# Values estimated by a neural network for materials that may not exist

When trigonal Nb3HfS2C2 [P3m1] is calculated with ML-r2SCAN, the shear modulus μ is 125 GPa.
We ran ML-r²SCAN+rVV10 on CaY5Bi6 [C2/m] and found that its estimated Eg is 0.00 eV.